{"formula": "orthorhombic Ga3Y3Si2", "sg": "Cmcm", "xc": "ML-r2SCAN meta-GGA", "plasma frequency [eV]": 3.1}